# Properties predicted by machine learning (not simulated directly)

| compound | theory | remark | electron barrier from the first layer into the second [eV] |
|---|---|---|---|
| interface of BaSnO<sub>3</sub> with SrZrO<sub>3</sub>, coherently strained to (001)-oriented PrScO<sub>3</sub> | an ML model of a dielectric-dependent hybrid + spin-orbit coupling | this method failed a lab check | 2.6 |
| β-Al0.25In0.25Ga1.5O3/β-AlGaO3 on β-In0.25Ga1.75O3(001) | an ML model of a dielectric-dependent hybrid + spin-orbit coupling | this method failed a lab check | 0.8 |
| interface of β-Al<sub>0.25</sub>Ga<sub>1.75</sub>O<sub>3</sub> with β-Al<sub>1.25</sub>In<sub>0.25</sub>Ga<sub>0.5</sub>O<sub>3</sub>, coherently strained to (010)-oriented β-Al<sub>0.5</sub>Ga<sub>1.5</sub>O<sub>3</sub> | an ML model of a dielectric-dependent hybrid + spin-orbit coupling | this method failed a lab check | 0.5 |
| SrZrO3/KTaO3 on NdGaO3(001) | an ML model of a dielectric-dependent hybrid + spin-orbit coupling | this method failed a lab check | -1.9 |
| interface of PbZrO<sub>3</sub> with Sr<sub>0.5</sub>Ca<sub>0.5</sub>HfO<sub>3</sub>, coherently strained to (001)-oriented Sr<sub>0.5</sub>Pb<sub>0.5</sub>Sn<sub>0.75</sub>Ti<sub>0.25</sub>O<sub>3</sub> | an ML model of a dielectric-dependent hybrid + spin-orbit coupling | this method failed a lab check | 1.9 |
| interface of Y<sub>0.5</sub>Bi<sub>0.5</sub>Sc<sub>0.75</sub>Lu<sub>0.25</sub>O<sub>3</sub> with LaAl<sub>0.75</sub>In<sub>0.25</sub>O<sub>3</sub>, coherently strained to (001)-oriented LaAl<sub>0.75</sub>In<sub>0.25</sub>O<sub>3</sub> | an ML model of a dielectric-dependent hybrid + spin-orbit coupling | this method failed a lab check | 1.0 |
| interface of NaNbO<sub>3</sub> with SrZr<sub>0.5</sub>Sn<sub>0.5</sub>O<sub>3</sub>, coherently strained to (001)-oriented SrTiO<sub>3</sub> | an ML model of a dielectric-dependent hybrid + spin-orbit coupling | this method failed a lab check | 3.0 |
| PbHfO3/KNbO3 on BaTiO3(001) | an ML model of a dielectric-dependent hybrid + spin-orbit coupling | this method failed a lab check | -0.9 |